These calculated values have been blurred a little, so none is exact

Crystal & Space group & System & Method & Result \\
\hline
wurtzite gallium nitride & No. 186 & Ge atom occupying a Ga lattice site paired with a vacant Ga site & approximate HSE & binding energy (positive if they attract) (Ge_Ga(+1) + v_Ga(-1) → Ge_Ga–v_Ga(0)) 0.7 eV \\
diamond cubic silicon & No. 227 & substitutional C dopant paired with interstitial N & approximate HSE & binding energy (positive if they attract) (C_Si(0) + N_i(0) → C_Si–N_i(0)) 1.06 eV \\